{"compound": "In₅RbS₇", "space_group": "P2₁/m, monoclinic", "method": "ML-r2SCAN", "cohesive energy including spin-orbit coupling [eV/atom]": 3.35}
{"compound": "CuIrMo₂", "space_group": "Pmm2, orthorhombic", "method": "ML-r2SCAN", "cohesive energy including spin-orbit coupling [eV/atom]": 5.50}